Calculated results with some random noise added

{"compound": "monoclinic hafnium dioxide", "space_group": "#14", "system": "lithium-barium pair (Li_i–Ba_Hf)", "method": "approximate HSE06", "binding energy (positive if they attract) (Ba_Hf(-2) + Li_i(+1) → Ba_Hf–Li_i(-1)) [eV]": 0.68}